Estimated by a model fitted to DFT

compound, method, remark, result
P4/nmm CaHI(001) on Pnma Sb2S3(101), surrogate r2SCAN+rVV10, -, interface separation energy 0.17 J m⁻²
Ni(111) on top of C(001) (diamond type), surrogate r2SCAN+rVV10, this method failed its lab check, work of interfacial separation per unit area 3.57 J m⁻²
P63/mmc Zr3Al3C5(0001) on I4/m CsAgO(101), surrogate r2SCAN+rVV10, this method failed a lab check: work of separation, interface separation energy 0.74 J m⁻²
Fd-3m MgRh2O4(100) on F-43m InAs(100), surrogate r2SCAN+rVV10, -, interface separation energy 2.92 J m⁻²